Output of a DFT surrogate for real and hypothetical materials (not first-principles results)

When La8CO4N3 (R-3m, rhombohedral) is calculated with ML-r²SCAN (remark: without LO-TO splitting), the highest-frequency Γ mode without LO–TO splitting is 466 cm⁻¹.